Estimates, from a fitted model

# ML-estimated highest Γ-point phonon frequency [cm-1]; ML-estimated characteristic Debye temperature [kelvin]; ML-estimated volume per atom [Å³/atom]; ML-estimated formation enthalpy per atom [eV/atom]; ML-estimated bulk modulus [GPa]
Na₄CdAs₂, 270 230 27.7 -0.48 24.6
Rb₂TiF₆, 640 250 16.41 -3.44 24.2
Pr₀.₈Ho₀.₂Zr₃F₁₅, 660 350 14.16 -4.06 53
RhRu₂Pb₂ (I4/mmm), 250 200 18.31 0.14 122
SrCu₃Ir₄O₁₂, 670 390 10.64 -1.11 229
BrH₄ClO₄, 3100 210 12.78 -0.32 12.0
BiTlGe₃O₉, 880 310 14.42 -1.55 79
Ni₀.₁₇Zn₀.₈₃O, 580 440 11.18 -1.71 155
VBr₅, 380 120 30.9 -0.72 9.5
K₃NaAl₆Cu₃, 370 290 24.5 -0.09 33.6
Rb2KSmF6 (Fm-3m), 450 240 20.4 -3.53 31.9
K₁₆Fe₄BH₃O₁₇, 1400 290 16.83 -1.73 40.7
La₂MnNiO₆Pb₀.₀₉Ca₀.₀₁, 660 400 11.72 -2.80 155
Ba₃Ge₂C₂, 850 200 27.1 -0.34 39.0
As4Ag2O11, 800 390 11.53 -1.19 115
Rb₂KIn₀.₉₆Ce₀.₀₄F₆, 500 260 19.01 -3.01 34.8
Se₁₂Pt₃Bi₄, 210 170 24.5 -0.31 41.1
Rb₄BaS₃, 180 170 36.3 -1.50 21.3
TeF₆, 730 180 15.23 -2.07 8.8
GdAl₃(BS₃)₄, 900 350 19.22 -1.06 53
Eu₀.₀₂Gd₀.₉₈H₃O₃, 3500 390 8.96 -2.09 71
Ge2H2O3, 2100 280 13.27 -1.19 17.7
TbBrO, 490 240 20.0 -3.27 47.8
Cr₀.₁₅Co₀.₈₅HN₂, 2200 450 9.57 0.04 81
SrFe₃P₃, 400 410 15.90 -0.72 81
CsAlH₄, 1800 190 19.84 -0.31 9.1
HoSbO₄, 770 420 12.58 -2.70 167
SiTeHO₆, 2000 450 11.14 -1.73 61
Sn₀.₂₅Cr₂.₇₅RbSe₃Cl (R3m), 320 210 24.2 -0.98 32.4
CoGe₃, 290 390 15.67 -0.11 118
RbCs₂InI₆, 160 95 47.6 -1.33 10.2
Si₀.₄₂Ge₀.₅₈, 450 450 21.5 -0.03 83